crystal & space group & method & low-frequency dielectric constant \\
\hline
hexagonal Rh6FeAl4ScO18 & #194 & ML-r²SCAN+U and HSE06 & 11.9 \\
triclinic TiZrMg2Si2O10 & #2 & ML-r²SCAN & 21.3 \\
trigonal Pd2ThBa4O9 & #149 & ML-r²SCAN & 18.3 \\
CaCrHg7Bi14O32 & P-1 & ML-r²SCAN and r²SCAN+rVV10 & 30.5 \\
hexagonal Na3N & #194 & ML-r²SCAN & 12.1 \\
monoclinic SbOF & #4 & ML-r²SCAN and r²SCAN+rVV10 & 10.7 \\
monoclinic FeInY2O6 & #14 & ML-r²SCAN+U and HSE06 & 22.0 \\
KLaRuH6 & F-43m & ML-r²SCAN & 12.1 \\
Sr3CrN3 & Cmcm & ML-r²SCAN and HSE06 & 16.0 \\
orthorhombic NiCu2O3 & #65 & ML-r²SCAN+U and HSE06 & 10.6 \\
triclinic AgNaH6F8 & #1 & ML-r²SCAN and HSE06 & 5.48 \\
In2C3N & P43212 & ML-r²SCANh & 12.6 \\
orthorhombic AuBiO2 & #19 & ML-r²SCAN & 17.6 \\
rhombohedral Ca6YAlB6O18 & #148 & ML-r²SCANh & 11.0 \\
tetragonal VRhO4 & #78 & ML-r²SCAN+U & 32.7 \\
Cs3Ce2ScTe6 & C2/m & ML-r²SCAN and r²SCAN+rVV10 & 12.1 \\
monoclinic ZnBe7Si8O24 & #9 & ML-r²SCAN & 5.00 \\
orthorhombic GaAc3O6 & #36 & ML-r²SCANh & 15.3 \\
Ca3B2O6 & C2/c & ML-r²SCAN & 10.7 \\
Ca2AlWO6 & P21/c & ML-r²SCAN+U, with HSE06's ε∞ & 19.5 \\
monoclinic InCl3 & #12 & ML-r²SCAN and r²SCAN+rVV10 & 5.64 \\
Al2Te2Se & Cmc21 & ML-r²SCAN & 8.9 \\
orthorhombic HfLaN2F & #20 & ML-r²SCANh & 39.0 \\
orthorhombic AlSrBTe4 & #49 & ML-r²SCAN & 11.1 \\
orthorhombic CuCoZr2O4 & #71 & ML-r²SCANh & 19.9 \\
BaSnGe3S9 & P-6c2 & ML-r²SCANh & 9.4 \\
tetragonal VKO3 & #99 & ML-r²SCAN+rVV10 & 14.1 \\
triclinic SrMgFeP2O8 & #2 & ML-r²SCAN+U and HSE06 & 9.3 \\
orthorhombic V4MgO10 & #38 & ML-r²SCAN+U and HSE06 & 9.2 \\
KRbFeH5 & P-4m2 & ML-r²SCAN+U and HSE06 & 6.7 \\
AlAsO4·H2O & P-1 & ML-r²SCAN & 6.7 \\
triclinic Al2TiMg2Si2O11 & #2 & ML-r²SCAN & 14.1 \\